* SiGe (Ge fraction 0.65625)–Si0.4375Ge0.5Sn0.0625 heterointerface (substrate: Ge(110)): ML-HSE06 + spin-orbit coupling (remark: this method failed a lab check) conduction-band edge of the second layer above that of the first layer -0.04 eV
* Si0.125Ge0.875/GaAs0.9375P0.0625 on Ge(001): ML-HSE06 + spin-orbit coupling (remark: this method failed a lab check) conduction-band edge of the second layer above that of the first layer -0.01 eV
* In0.1875Al0.8125As0.125P0.875/AlAs on GaP(001): ML-HSE06 + spin-orbit coupling (remark: this method failed a lab check) conduction-band edge of the second layer above that of the first layer 0.02 eV
* ZnS0.125Se0.875/GaAs on Zn0.5625Cd0.4375S(001): ML-HSE06 + spin-orbit coupling (remark: this method failed a lab check) conduction-band edge of the second layer above that of the first layer -0.08 eV
* GaAs0.875Sb0.125/In0.5Al0.5As0.75P0.25 on InP(110): ML-HSE06 + spin-orbit coupling (remark: this method failed a lab check) conduction-band edge of the second layer above that of the first layer 0.51 eV
* GaAsP (P fraction 0.6875)–Zn0.25Cd0.1875Mg0.5625S heterointerface (substrate: GaAs(110)): ML-HSE06 + spin-orbit coupling (remark: this method failed a lab check) conduction-band edge of the second layer above that of the first layer -0.04 eV
* In0.1875Ga0.8125P/In0.125Ga0.875As0.6875P0.3125 on Ge(110): ML-HSE06 + spin-orbit coupling (remark: this method failed a lab check) conduction-band edge of the second layer above that of the first layer -0.19 eV
* InAs–In0.1875Al0.8125As0.75Sb0.25 heterointerface (substrate: In0.375Al0.625As(001)): ML-HSE06 + spin-orbit coupling (remark: this method failed a lab check) conduction-band edge of the second layer above that of the first layer 1.07 eV
* CdS0.375Se0.625/In0.9375Ga0.0625As0.5Sb0.5 on InAs(001): ML-HSE06 + spin-orbit coupling (remark: this method failed a lab check) conduction-band edge of the second layer above that of the first layer -0.03 eV
* Ge–GaSbP (P fraction 0.6875) heterointerface (substrate: GaAs(001)): ML-HSE06 + spin-orbit coupling (remark: this method failed a lab check) conduction-band edge of the second layer above that of the first layer 0.28 eV
* ZnMgTe (Zn fraction 0.4375)–AlGaSb (Al fraction 0.4375) heterointerface (substrate: GaSb(001)): ML-HSE06 + spin-orbit coupling (remark: this method failed a lab check) conduction-band edge of the second layer above that of the first layer -0.32 eV
* ZnCdSe (Zn fraction 0.5625)–Hg0.1875Cd0.5Mg0.3125S heterointerface (substrate: GaAs(001)): ML-HSE06 + spin-orbit coupling (remark: this method failed a lab check) conduction-band edge of the second layer above that of the first layer -0.27 eV